{"compound": "RbKHfS₃ (010) surface", "space_group": "C2/c", "method": "ML-r2SCAN+rVV10", "ionization energy [eV]": 4.27}
{"compound": "ordered Sr₀.₅Ca₀.₅CO₂ (010) surface", "space_group": "Pc", "method": "ML-r2SCAN", "ionization energy [eV]": 5.11}
{"compound": "CsInO₂ (111) surface", "space_group": "Pbca", "method": "ML-r2SCAN", "ionization energy [eV]": 3.49}
{"compound": "C₁₀H₁₄CuIS₂ (111) surface", "space_group": "C2/m", "method": "ML-r2SCAN+rVV10", "ionization energy [eV]": 4.18}